gallium tungsten nitride Ga5W2N9 (space group #119), N_i / ML-DD-RSH-CAM (remark: further charges may be stable) / transition level above valence band (0/-1): 2.4 eV
Sr3Ca2W5N10O5 (space group #25) / ML-hybrid DFT (HSE06) / predicted band gap: 1.5 eV
amorphous Al62Ge19Y12Si7 oxide / ML-r²SCAN+rVV10 (remark: a learned potential made the glass) / density: 3.7 g/cm³
yttrium gallium bismuth sulfide Y5Ga2Bi5S8 (space group #12) / ML-r²SCAN+rVV10 / predicted band gap: 0.0 eV
amorphous Ni37Se63 / ML-r²SCAN with HSE06's shift (remark: a learned potential made the glass; this method failed a lab check) / predicted Tauc gap: 1.7 eV
Pd (111)/Ti2N (111) (anti-rutile structure) stack / ML-r²SCAN+rVV10 (remark: this method failed a lab check) / work of separation: 4.0 J/m²
Ga0.12As0.08Se0.32S0.48 glass / ML-r²SCAN+D3 (remark: a learned potential made the glass) / predicted gap without tail states: 1.5 eV
Nd2NiGeO6 (space group P21/c) / ML-DFT (r2SCAN) (remark: without LO-TO splitting) / highest zone-center phonon: 683 cm-1
lead yttrium hafnium oxide PbY2HfO6 (space group #146) / ML-DFT (r2SCAN) / bulk modulus: 135 GPa
zirconium titanium antimonide Zr6TiSb2 (space group #189) / ML-DFT (r2SCAN) / predicted band gap: 0.0 eV
Ag2In2TeSe3 (space group C2), Te on Se's site, in the growth that favours it most / ML-r²SCAN+rVV10 with HSE06 band edges (remark: further charges may be stable) / formation energy with Fermi level in mid gap: 0.0 eV
ThPO (space group P4/nmm) / ML-DFT (r2SCAN) / formation energy: -2.7 eV/atom
CaGeF6 (space group #42) / ML-DFT (r2SCAN) / bulk modulus: 40 GPa
yttrium bismuth oxide Y3BiO3 (space group #12) / ML-DFT (r2SCAN) / electron effective mass: 2.2 m_e
C10H12CuN8O (space group R3m) / ML-r²SCAN+rVV10 / hole mass: 16 m_e
Ga0.75In0.25P/GaP0.25As0.75 interface (substrate: Si0.5Ge0.5(001)) / ML-HSE06 + SOC (remark: this method failed a lab check) / hole barrier from the first layer into the second: -0.4 eV
ScTi2In (space group Cmcm) / ML-DFT (r2SCAN) / shear modulus: 47 GPa
HgZn2Be2S5 (space group P2/c), temperature: 300 / ML-DFT (r2SCAN) / mean lattice thermal conductivity with one isotope of each element at 300 K by the Boltzmann equation in r2SCAN: 3 W/(m K)
Ba0.65Hf0.35O1.35 glass / ML-r²SCAN+rVV10 (remark: a learned potential made the glass) / formation energy: -3.3 eV/atom
Bi (0001)/CaF2 (111) (fluorite structure) stack / ML-r²SCAN+rVV10 with HSE06 band edges / electron barrier: 4.0 eV
Hf20Mn3Sn8Hg intermetallic (space group #55) / ML-DFT (r2SCAN) / predicted band gap: 0.0 eV
iridium beryllium gallium silicide Ir6Be3Ga2Si5 (space group #123), (111)-oriented surface / ML-DFT-PBEsol / work function: 4.8 eV
P63/mmc NiAs(10-10) on F-43m LiZnN(100) / ML-r²SCAN+rVV10 with HSE06 band edges (remark: this method failed a lab check) / electron barrier: 0.8 eV
HfNi11P (space group C2/m), (001) surface / an ML model of the study of adsorption in HSE06+D4 (starting from r²SCAN's structures) / adsorption energy of S by HSE06+D4: -2.6 eV